a-Ca0.49Si0.38B0.07Y0.06O1.45 by ML-r²SCAN+rVV10 (remark: a learned potential made the glass) → density 2.97 g/cm³
amorphous Si58Ta42 oxide by ML-r²SCAN+rVV10 (remark: a learned potential made the glass) → density 4.49 g/cm³
amorphous Zn48Ti23W18Sn11 oxide by ML-r²SCAN+rVV10 (remark: a learned potential made the glass) → density 5.74 g/cm³
a-TeSiOx (Te:Si = 86:14) by ML-r²SCAN+rVV10 (remark: a learned potential made the glass) → density 5.24 g/cm³
amorphous Al55La45 oxynitride with 19% N by ML-r²SCAN+rVV10 (remark: a learned potential made the glass) → density 4.86 g/cm³
a-Sn0.76Si0.21In0.03O1.99 by ML-r²SCAN+rVV10 (remark: a learned potential made the glass) → density 5.65 g/cm³
a-Hf0.49Si0.42Nb0.09O2.04 by ML-r²SCAN+rVV10 (remark: a learned potential made the glass) → density 5.71 g/cm³
Fe0.67Ta0.17Si0.16 metallic glass by ML-r2SCAN meta-GGA (remark: a learned potential made the glass) → density 9.42 g/cm³